| formula | symmetry | method | maximum phonon frequency [cm⁻¹] |
|---|---|---|---|
| triclinic Gd₄MgTi₂ZnO₁₂ | No. 2 | ML-r²SCAN+U | 760 |
| monoclinic Mn(SO₄)(OH) | No. 15 | ML-r²SCAN+U | 3423 |
| Cd2CrO4Cl | Pbcm | ML-r²SCAN+U | 926 |
| cubic neodymium oxyhydride (NdHO) | No. 216 | ML-DFT (r2SCAN) | 1154 |
| SrYAuO3 | P21/m | ML-r²SCAN+rVV10 | 675 |
| trigonal MnGeTeO₆ | No. 163 | ML-r²SCAN+U | 732 |
| SrSbF5 | Pbcm | ML-DFT (r2SCAN) | 556 |
| cubic Cu₂TiO₄ | No. 227 | ML-r²SCAN+U | 802 |
| orthorhombic Ca₂AgInS₅ | No. 62 | ML-DFT (r2SCAN) | 360 |
| BaAsO3Br | Pnma | ML-DFT (r2SCAN) | 941 |
| orthorhombic Bi₃SbO₇ | No. 63 | ML-DFT (r2SCAN) | 725 |
| triclinic CsNaMn₂NiC₁₂N₁₆ | No. 1 | ML-DFT (r2SCAN) | 2439 |
| tetragonal BaHo₂CoMoO₈ | No. 81 | ML-r²SCAN+U | 798 |
| Ba2Sr2As2O | I4/mmm | ML-r²SCAN+rVV10 | 402 |
| K2CdIn6TeS10 | R-3 | ML-r²SCAN+rVV10 | 327 |
| triclinic C₁₂H₁₆N₂O₂S | No. 2 | ML-DFT (r2SCAN) | 3274 |
| trigonal ZnGeTeO₆ | No. 163 | ML-DFT (r2SCAN) | 752 |
| orthorhombic Ge₂SeO | No. 26 | ML-r²SCAN+rVV10 | 601 |
| trigonal Li₄Zn₃Ni₃F₁₆ | No. 149 | ML-r²SCAN+U | 563 |
| monoclinic C₂H₆N₄NaO₄As | No. 15 | ML-r²SCAN+rVV10 | 3712 |
| cubic AlPt₃ | No. 221 | ML-DFT (r2SCAN) | 292 |
| Fe3Al7O13Cl | R3c | ML-r²SCAN+U | 866 |
| monoclinic Ba₂RhF₇ | No. 14 | ML-DFT (r2SCAN) | 559 |
| Ca2BaF6 | P-31m | ML-r²SCAN+rVV10 | 459 |